Al2Se2O (space group I41md) by ML-r2SCAN+rVV10 shifted to the HSE06 gap => direct absorption at 589 nm 0.0 per μm
H3 O3 Tb1 (space group P63/m) by ML-r2SCAN shifted to the HSE06 gap => direct absorption at 589 nm 0.0 per μm